Estimates for ideal, clean interfaces

| Compound | Method | Remark | Result |
|---|---|---|---|
| Pm-3m FeCo(110) on P-6m2 TaN(10-11) | ML-estimated r2SCAN+rVV10 | - | work per unit area to separate the interface into two free surfaces 4.42 J m⁻² |
| NdGa2(0001)/MgCl2(0001) interface | ML-estimated r2SCAN+rVV10 | this method failed a lab check: work of separation | work per unit area to separate the interface into two free surfaces 0.46 J m⁻² |
| interface between Pb(001) and CaF2(111) | ML-estimated r2SCAN+rVV10 | this method failed a lab check: a work of adhesion's change between two substrates | reversible work per unit area to separate the interface into two free surfaces 0.27 J m⁻² |
| Ru2Si(100)/Ru(0001) interface | ML-estimated r2SCAN+rVV10 | - | work per unit area to separate the interface into two free surfaces 4.74 J m⁻² |
| TaAs(101)/Hf2Ge(101) interface | ML-estimated r2SCAN+rVV10 | - | work per unit area to separate the interface into two free surfaces 2.87 J m⁻² |
| ThRh3(110)/Dy2O2Te(103) interface | ML-estimated r2SCAN+rVV10 | this method failed a lab check: work of separation | work per unit area to separate the interface into two free surfaces 2.06 J m⁻² |
| TmAu(110)/CrB(010) interface | ML-estimated r2SCAN+rVV10 | - | work per unit area to separate the interface into two free surfaces 3.4 J m⁻² |
| HfIr3(111)/InSb(111)A interface | ML-estimated r2SCAN+rVV10 | this method failed a lab check: work of separation | work per unit area to separate the interface into two free surfaces 2.52 J m⁻² |
| Fm-3m K2O(111) on Fm-3m PbSe(111) | ML-estimated r2SCAN+rVV10 | - | work per unit area to separate the interface into two free surfaces 0.76 J m⁻² |
| Pt3Ge2(100)/LaVO4(001) interface | ML-estimated r2SCAN+rVV10 | this method failed a lab check: work of separation | work per unit area to separate the interface into two free surfaces 0.93 J m⁻² |
| ZrNi3(10-10)/TaNi3(010) interface | ML-estimated r2SCAN+rVV10 | - | work per unit area to separate the interface into two free surfaces 4.55 J m⁻² |
| LaMg2(100)/Ni3P(110) interface | ML-estimated r2SCAN+rVV10 | - | work per unit area to separate the interface into two free surfaces 2.61 J m⁻² |
| tetragonal MoO2(101)/Pd3B(001) interface | ML-estimated r2SCAN+rVV10 | - | work per unit area to separate the interface into two free surfaces 2.08 J m⁻² |
| NiSi(001)/PmPo(100) interface | ML-estimated r2SCAN+rVV10 | - | work per unit area to separate the interface into two free surfaces 1.67 J m⁻² |
| P4/mmm NbRu(101) on P-3m1 TiS2(0001) | ML-estimated r2SCAN+rVV10 | this method failed a lab check: work of separation | work per unit area to separate the interface into two free surfaces 2.55 J m⁻² |
| hexagonal Co(0001)/Zr3AlN(001) interface | ML-estimated r2SCAN+rVV10 | - | work per unit area to separate the interface into two free surfaces 3.77 J m⁻² |
| SrCaSn(100)/LiZnN(110) interface | ML-estimated r2SCAN+rVV10 | - | work per unit area to separate the interface into two free surfaces 1.22 J m⁻² |
| Pt2Te3(0001)/KPrO2(0001) interface | ML-estimated r2SCAN+rVV10 | this method failed a lab check: work of separation | work per unit area to separate the interface into two free surfaces 0.34 J m⁻² |
| P-6m2 TaN(11-20) on P63mc InN(10-10) | ML-estimated r2SCAN+rVV10 | this method failed a lab check: work of separation | work per unit area to separate the interface into two free surfaces 2.39 J m⁻² |
| Co2Al9(101)/PtCoO2(01-12) interface | ML-estimated r2SCAN+rVV10 | - | work per unit area to separate the interface into two free surfaces 2.86 J m⁻² |
| Ta5N6(0001)/TaN(10-10) (P-62m) interface | ML-estimated r2SCAN+rVV10 | - | work per unit area to separate the interface into two free surfaces 3.54 J m⁻² |
| Zr3Al3C5(0001)/PtAl(111) interface | ML-estimated r2SCAN+rVV10 | - | work per unit area to separate the interface into two free surfaces 3.28 J m⁻² |
| TiAl(101)/Ni3C(11-23) interface | ML-estimated r2SCAN+rVV10 | - | work per unit area to separate the interface into two free surfaces 4.52 J m⁻² |
| PbClF(001)/Ge2As2Te5(0001) interface | ML-estimated r2SCAN+rVV10 | - | work per unit area to separate the interface into two free surfaces 0.21 J m⁻² |